Surrogate-model predictions

ML-estimated HSE06 gives the Ca-on-Ga substitution and substitutional Ta on the Ga site side by side in wurtzite GaN a charge-neutral pair binding energy of 3.2 eV.
ML-estimated HSE06 predicts that Br substituting for O with an interstitial Co atom as its nearest neighbour in θ-Al2O3 (C2/m) has a binding energy (positive if they attract) (Br_O(+1) + Co_i(+1) → Br_O–Co_i(+2)) of -0.42 eV.
estimated HSE06 predicts that As on O's site next to interstitial Na in monoclinic HfO2 (P21/c) has a fixed-charge binding energy for As_O(+3) + Na_i(+1) → As_O–Na_i(+4) of -0.26 eV.